## Ag2MoPd2WS13 (space group P2/c, No. 13)
ML-r2SCAN+U results
modulus of rigidity (G): 12.6 GPa

## Sc3Ag2Ni2 (space group I4/mmm), (107) surface
ML-r2SCAN results
electron work function: 3.68 eV

## Nb3CoPt12 (space group P-6m2)
ML-r2SCAN results
modulus of rigidity (G): 98 GPa

## ordered In0.5Al0.5F3 (space group R-3, No. 148)
ML-r2SCAN+rVV10 results
modulus of rigidity (G): 42.2 GPa

## Ba2La3Sn20Rh30 (space group I213, No. 199)
ML-r2SCAN results
modulus of rigidity (G): 55 GPa

## Bi2Sb2TeP10 (space group P2/m, No. 10)
ML-r2SCAN results
intraband plasma frequency: 1.62 eV

## GdB2/AlSb(001)
ML-r2SCAN with HSE06 band edges results
remark: this method failed a lab check; 4f levels left out
n-type barrier height: 0.82 eV

## LiMg2SbN3F (space group Amm2, No. 38)
ML-r2SCAN results
remark: without LO-TO splitting
maximum zone-center phonon frequency (no LO-TO splitting): 717 cm^-1

## Mo with Ni in solid solution (650 K)
ML-r2SCAN results
segregation free energy at grain boundaries (ΔF_seg): -1.21 eV

## amorphous 62.6In2O3–30.9SnO2–6.5ZrO2 (mol%)
ML-r2SCAN+rVV10 results
remark: a learned potential made the glass
elastic modulus (E): 113 GPa

## Mg3MoO6 (space group R-3, No. 148), vacancy on the O sublattice
ML-r2SCAN with HSE06 band edges results
remark: further charges may be stable
ε(+1/0) − E_v: 3.63 eV

## amorphous 61.4ZrO2–30.7Al2O3–7.8HfO2 (mol%)
ML-r2SCAN+rVV10 results
remark: a learned potential made the glass
energy of formation from the elements: -3.47 eV per atom

## Zn4Te3Se (space group P-43m), Se on Zn's site, in the growth that favours it most
ML-r2SCAN+rVV10 with HSE06 band edges results
remark: further charges may be stable
defect formation energy with E_F halfway between the VBM and CBM: 2.17 eV

## film of Pd3Fe on a-SiO2
ML-r2SCAN results
remark: a learned potential made the glass
unrelaxed work of separation: 0.47 J m⁻²

## KNbO3/K0.5Na0.5Ta0.25Nb0.75O3 interface, strained to SrZr0.75Ti0.25O3 (001)
an ML model of a dielectric-dependent hybrid + spin-orbit coupling results
remark: this method failed a lab check
valence band offset E_v(KNbO3) − E_v(K0.5Na0.5Ta0.25Nb0.75O3): 0.05 eV

## ordered Ba0.75Ca0.25O (space group Cmmm, No. 65), vacancy on the Ca sublattice, in the growth limit that most favours this defect
ML-r2SCAN with HSE06 band edges results
remark: further charges may be stable
defect formation energy with E_F halfway between the VBM and CBM: 0.15 eV